Rough figures, taken from calculations and perturbed at random

| Crystal | Case | Method | Remark | Binding energy of the complex (positive if bound) for (C<sub>O</sub>-N<sub>O</sub>)<sup>3-</sup> from C<sub>O</sub><sup>2-</sup> + N<sub>O</sub><sup>1-</sup> [eV] |
|---|---|---|---|---|
| m-HfO<sub>2</sub> | C–N complex (C<sub>O</sub>–N<sub>O</sub>) | approximate HSE06 | a level of C_O–N_O may be missing | -0.05 |